Surrogate-model predictions

Sc2O3 (space group Ia-3), I interstitial in charge state +1, bixbyite
functional: ML-predicted HSE06
activation energy for migration: 1.61 eV

monoclinic ZrO2, Au in interstitial configuration with charge +1
functional: estimated HSE06
migration barrier: 2.23 eV

GaN (space group P63mc), Ta_Ga–V_Ga pair with charge -3, wurtzite
functional: surrogate r2SCAN
migration barrier: 2.61 eV

polar orthorhombic HfO2, As_O bound to a nearest-neighbour O vacancy, q = +1
functional: ML-predicted HSE06
hopping barrier for long-range diffusion: 2.16 eV

TiO2, +3 state of Lu(i), anatase
functional: estimated r2SCAN
migration barrier: 1.47 eV

SiC, interstitially diffusing In in charge state -1, 4H
functional: ML-predicted r2SCAN
migration enthalpy: 1.62 eV